{"compound": "(110) Ti9Cr4Ge3B12S4 surface", "space_group": "#65", "method": "ML-DFT (r2SCAN)", "work function φ [eV]": 4.38}
{"compound": "ErY3Ti4Pb2Br18", "space_group": "#4", "method": "ML-DFT (r2SCAN)", "ΔE_f [eV/atom]": -1.70}
{"compound": "bilayer of HfTiSe4", "method": "ML-r2SCAN+rVV10", "remark": "this method failed a lab check", "work of adhesion [J/m2]": 0.306}
{"compound": "Na3Ca4V4AgO16", "space_group": "#217", "method": "ML-r2SCAN, with HSE06's ε∞", "static ε_r": 11.2}
{"compound": "BiOCl monolayer contacted by ZrC(100)", "method": "ML-r2SCAN+rVV10 with HSE06 band edges", "remark": "this method failed a lab check", "barrier height Φ_Bn [eV]": -0.35}
{"compound": "SrMg2N2", "space_group": "#164", "system": "Ga-for-Sr substitution, growth conditions most conducive to defect formation", "method": "ML-r2SCAN with HSE06 band edges", "remark": "further charges may be stable", "defect formation energy E^f for a mid-gap Fermi level [eV]": 2.27}
{"compound": "BaAu2Ca2", "space_group": "P21/m", "system": "(001) surface", "method": "ML-r2SCAN+rVV10", "work function φ [eV]": 2.57}
{"compound": "amorphous Sr82Sc15P3 oxide", "method": "ML-r2SCAN with HSE06's shift", "remark": "a learned potential made the glass; this method failed a lab check", "predicted Tauc bandgap E_g [eV]": 4.07}
{"compound": "Ca-doped Ru at 400 K", "method": "ML-DFT (r2SCAN)", "free energy of grain boundary segregation [eV]": -1.20}
{"compound": "amorphous Nb52Ge48 oxide", "method": "ML-DFT (r2SCAN)", "remark": "a learned potential made the glass", "static k value": 11.8}
{"compound": "tin tetrafluoride", "space_group": "#10", "method": "ML-hybrid DFT (HSE06)", "predicted bandgap energy [eV]": 5.68}
{"compound": "SnS2 monolayer contacted by Zn(10-10)", "method": "ML-r2SCAN+rVV10 with HSE06 band edges", "remark": "this method failed a lab check", "barrier height Φ_Bn [eV]": 0.18}
{"compound": "(0001) MgMn39Al2ZnGa28 surface", "space_group": "#187", "method": "ML-DFT (r2SCAN)", "surface energy per unit area [J/m2]": 1.30}
{"compound": "BaO(100)/CdP2(100) heterojunction", "method": "ML-r2SCAN+rVV10 with HSE06 band edges", "valence band offset of BaO with respect to CdP2 [eV]": -1.02}
{"compound": "Zn2Ge2AsP3", "space_group": "#5", "system": "O-for-As substitution, growth conditions most conducive to defect formation", "method": "ML-r2SCAN with HSE06 band edges", "remark": "further charges may be stable", "defect formation energy E^f for a mid-gap Fermi level [eV]": 2.01}
{"compound": "barium aluminosilicate", "space_group": "#93", "method": "ML-DFT (r2SCAN)", "predicted bandgap energy [eV]": 5.52}
{"compound": "(131) LuNi2Ge surface", "space_group": "#63", "method": "ML-BEEF-vdW, on RPBE's structures", "BEEF-vdW hydrogen adsorption energy E_ads [eV]": -0.67}
{"compound": "AgInZrS4", "space_group": "#74", "system": "S monovacancy, growth conditions most conducive to defect formation", "method": "ML-r2SCAN with HSE06 band edges", "remark": "further charges may be stable", "defect formation energy E^f for a mid-gap Fermi level [eV]": 0.59}
{"compound": "V3Mo2Au", "space_group": "#123", "method": "ML-DFT (r2SCAN)", "bulk modulus K [GPa]": 196}
{"compound": "BaTeSe3", "space_group": "Pnma", "system": "O on Te's site", "method": "ML-r2SCAN+rVV10 with HSE06 band edges", "remark": "further charges may be stable", "(0/1+) CTL above the VBM [eV]": 0.33}
{"compound": "In0.0625Ga0.9375Sb/In0.0625Ga0.9375As0.3125Sb0.6875 heterojunction grown on GaSb(001)", "method": "ML-HSE06+SOC", "remark": "this method failed a lab check", "conduction band offset of In0.0625Ga0.9375As0.3125Sb0.6875 with respect to In0.0625Ga0.9375Sb [eV]": -0.29}
{"compound": "Ba3Sr3Y9Sb3O26", "space_group": "#2", "method": "ML-hybrid DFT (HSE06)", "predicted bandgap energy [eV]": 3.84}
{"compound": "SrAuO2", "space_group": "#12", "method": "ML-PBE0", "optical dielectric constant": 4.80}